{"formula": "amorphous Si0.8Nb0.2O1.8N0.2 on WSe2 monolayer", "xc": "ML-r²SCAN with hybrid band edges", "remark": "a learned potential made the glass; this method failed a lab check", "electron barrier [eV]": 0.8}
{"formula": "amorphous Mg0.9Ge0.1O1.1 on 4H-SiC", "xc": "ML-r²SCAN with hybrid band edges", "remark": "a learned potential made the glass; this method failed a lab check", "electron barrier [eV]": -0.2}
{"formula": "amorphous Al2Zn2O5 on 4H-SiC", "xc": "ML-r²SCAN with hybrid band edges", "remark": "a learned potential made the glass; this method failed a lab check", "electron barrier [eV]": -0.5}
{"formula": "amorphous Zr0.7Ta0.3O2.15 on 4H-SiC", "xc": "ML-r²SCAN with hybrid band edges", "remark": "a learned potential made the glass; this method failed a lab check", "electron barrier [eV]": 0.3}
{"formula": "amorphous Sm0.6Ga0.4O1.5 on Ge", "xc": "ML-r²SCAN with hybrid band edges", "remark": "a learned potential made the glass; this method failed a lab check; 4f levels left out", "electron barrier [eV]": 2.0}
{"formula": "amorphous Be0.7Ta0.3O1.45 on 4H-SiC", "xc": "ML-r²SCAN with hybrid band edges", "remark": "a learned potential made the glass; this method failed a lab check", "electron barrier [eV]": 0.8}
{"formula": "amorphous Si2Ac2O7 on GaN", "xc": "ML-r²SCAN with hybrid band edges", "remark": "a learned potential made the glass; this method failed a lab check", "electron barrier [eV]": 2.6}
{"formula": "amorphous Al0.8Mg0.2O1.4 on GaAs", "xc": "ML-r²SCAN with hybrid band edges, after melting in r²SCAN", "remark": "this method failed a lab check", "electron barrier [eV]": 2.1}
{"formula": "amorphous Hf0.8Mg0.2O1.31N0.33 on 4H-SiC", "xc": "ML-r²SCAN with hybrid band edges", "remark": "a learned potential made the glass; this method failed a lab check", "electron barrier [eV]": 0.4}
{"formula": "amorphous CaO on Ge", "xc": "ML-r²SCAN with hybrid band edges", "remark": "a learned potential made the glass; this method failed a lab check", "electron barrier [eV]": 2.0}
{"formula": "amorphous Si0.8Sr0.2O1.8 on WS2 monolayer", "xc": "ML-r²SCAN with hybrid band edges", "remark": "a learned potential made the glass; this method failed a lab check", "electron barrier [eV]": 2.6}
{"formula": "amorphous Ti0.6Zn0.4O1.6 on GaP", "xc": "ML-r²SCAN with hybrid band edges", "remark": "a learned potential made the glass; this method failed a lab check", "electron barrier [eV]": 0.5}
{"formula": "amorphous Hf0.6Sc0.4O1.8 on 4H-SiC", "xc": "ML-r²SCAN with hybrid band edges", "remark": "a learned potential made the glass; this method failed a lab check", "electron barrier [eV]": 0.8}
{"formula": "amorphous Al0.8Zr0.2O1.6 on MoTe2 monolayer", "xc": "ML-r²SCAN with hybrid band edges", "remark": "a learned potential made the glass; this method failed a lab check", "electron barrier [eV]": 1.7}
{"formula": "amorphous Hf0.9Y0.1O1.19P0.51 on 4H-SiC", "xc": "ML-r²SCAN with hybrid band edges", "remark": "a learned potential made the glass; this method failed a lab check", "electron barrier [eV]": 0.1}
{"formula": "amorphous Ga0.9Ca0.1O1.45 on 4H-SiC", "xc": "ML-r²SCAN with hybrid band edges", "remark": "a learned potential made the glass; this method failed a lab check", "electron barrier [eV]": -0.9}